Surrogate-model predictions

ML-predicted r2SCAN+rVV10 run on full-Heusler Co2MnGe(110)/rhombohedral NiS(11-20) stack finished: interface separation energy = 2.35 J/m2